These calculated values have been blurred a little, so none is exact

Calculations on the 1NN complex of a single Ge atom replacing Ga with substitutional Ti on the Ga site in β-Ga2O3 with approximate HSE06 yield a pair binding energy (Ge_Ga(+1) + Ti_Ga(0) → Ge_Ga–Ti_Ga(+1)) of 0.14 eV.
Calculations on Si on C's site next to interstitial H in 4H-SiC [P63mc] with approximate HSE06 yield a binding energy for Si_C(0) + H_i(+1) → Si_C–H_i(+1) of 0.84 eV.